NbCoMoRh intermetallic (Cmmm, #65)
functional: ML-r2SCAN
cohesive energy: 5.70 eV/atom

DyAsSe (Pnma, #62)
functional: ML-r2SCAN
cohesive energy: 4.82 eV/atom

chromium tungsten oxide (Cr3WO6) (R3, #146)
functional: ML-r2SCAN
cohesive energy: 5.69 eV/atom

Sc2Ti2Ge2C (I4/mmm)
functional: ML-r2SCAN
cohesive energy: 5.58 eV/atom

CaIrZnSn intermetallic (C2/m, #12)
functional: ML-r2SCAN
cohesive energy: 4.03 eV/atom

platinum silver carbide (Pt6Ag2C) (Fm-3m, #225)
functional: ML-r2SCAN
cohesive energy: 5.14 eV/atom

tantalum carbide (Ta3C2) (Cmcm, #63)
functional: ML-r2SCAN
cohesive energy: 7.95 eV/atom

Mg4FePt3 intermetallic (Im-3m, #229)
functional: ML-r2SCAN
cohesive energy: 4.13 eV/atom

KSr5Ti4YVN12 (P4mm)
functional: ML-r2SCAN
cohesive energy: 5.40 eV/atom

ZrMnSi3S (Cmcm)
functional: ML-r2SCAN
cohesive energy: 4.93 eV/atom

Sc6OsCu5 (Immm)
functional: ML-r2SCAN
cohesive energy: 4.65 eV/atom

Ba7YF17 (F-43m)
functional: ML-r2SCAN
cohesive energy: 5.54 eV/atom